BaTa2N4 (Pbca); ML-DFT (r2SCAN); E_form -1.3 eV/atom
Li2La2Ge3 (Cmcm); ML-DFT (r2SCAN); E_form -0.8 eV/atom
ZrNi4Mo3As8 (P-3m1); ML-r2SCAN+rVV10; E_form -0.4 eV/atom
Y3PtAl3Si2 (P-62m); ML-DFT (r2SCAN); E_form -0.9 eV/atom